{"compound": "monolayer TiS3/Ti3C2Cl2", "method": "ML-r2SCAN+rVV10 with HSE06 band edges", "remark": "this method failed a lab check", "electron barrier [eV]": 0.30}
{"compound": "a-Hf0.37Pb0.33Al0.3O1.52", "method": "ML-r2SCAN+rVV10", "remark": "a learned potential made the glass", "Young's modulus [GPa]": 77}